- a-Al2O3 covered by crystalline Zr3TaN4, interfacial oxygen 2 nm⁻²: ML-r²SCAN (remark: a learned potential made the glass) unrelaxed W_sep 3.24 J m⁻²
- Ac2NPt (space group No. 129): ML-GGA-PBEsol elastic shear modulus 29.9 GPa
- PbHf0.25Ti0.75O3/SrSn0.5Ti0.5O3 on BiScO3(001): an ML model of a dielectric-dependent hybrid + SOC (remark: this method failed a lab check) conduction band offset of SrSn0.5Ti0.5O3 with respect to PbHf0.25Ti0.75O3 1.30 eV
- ScCu on GaP(001): ML-r²SCAN with HSE06 band edges (remark: this method failed a lab check) Schottky barrier to the conduction band 0.83 eV
- BaGeTeO6 (space group No. 149), substitutional Rh impurity at the Te site (Rh_Te): ML-r²SCAN with HSE06 band edges (remark: further charges may be stable) (+1/0) donor level above the valence band 0.99 eV
- amorphous SiO2-Al2O3-Y2O3 (molar ratio 83:11.7:5.3): ML-HSE (remark: a learned potential made the glass) estimated band gap including tail states 5.93 eV
- Lu6In5SbO18 (space group No. 8): ML-HSE (remark: without LO-TO splitting) top zone-centre optical mode 655 1/cm
- Mg2CdCu3P4 (space group P-3m1), (0001) surface: an ML model of the study of adsorption in HSE06 (starting from r²SCAN+rVV10's structures) energy of hydrogen adsorption with the Heyd–Scuseria–Ernzerhof (HSE06) functional -0.40 eV